Predictions of a model fitted to DFT for materials that may not exist (not calculations)

| compound | symmetry | case | theory | remark | ionization energy [eV] |
|---|---|---|---|---|---|
| Gd3PrS6(110) | Cmc2_1, orthorhombic | - | ML-DFT-r2SCAN | 4f levels left out | 5.6 |
| CCsNO(110) | Ima2, orthorhombic | - | ML-DFT-r2SCAN | - | 5.0 |
| AsGaGeInLi(11-20) | R3m, rhombohedral | - | ML-r2SCAN+rVV10 | - | 4.4 |
| BBa2CsO9Ta2(310) | P-42_1m, tetragonal | - | ML-DFT-r2SCAN | - | 5.0 |
| AlUO4 | P-421m | (110) surface | ML-r2SCAN+U | - | 5.7 |
| AsCl4Rb(001) | P2_1, monoclinic | - | ML-DFT-r2SCAN | - | 7.0 |
| C6H16MgO8(100) | P2_1/c, monoclinic | - | ML-DFT-r2SCAN | - | 5.9 |
| In10Li5N20Nb3Ta2(10-3) | P2_1, monoclinic | - | ML-DFT-r2SCAN | - | 4.8 |
| CsGe2Te3(0001) | P-31m, trigonal | - | ML-r2SCAN+rVV10 | - | 2.9 |
| PoSSe(01-14) | P-3m1, trigonal | - | ML-r2SCAN+rVV10 | - | 5.3 |
| Cl5RhSn(10-2) | P2_1, monoclinic | - | ML-r2SCAN+rVV10 | - | 7.1 |
| KNbP2S6 | P21 | (10-1) surface | ML-DFT-r2SCAN | - | 5.3 |
| CaO8P2Zr(11-3) | C2/m, monoclinic | - | ML-DFT-r2SCAN | - | 7.5 |
| gadolinium(III) telluride(001) | Pnma, orthorhombic | - | ML-DFT-r2SCAN | - | 5.2 |
| O3TeZr2(010) | Pcca, orthorhombic | - | ML-DFT-r2SCAN | - | 5.7 |
| Bi6F22Ti(010) | P-1, triclinic | - | ML-r2SCAN+rVV10 | - | 8.7 |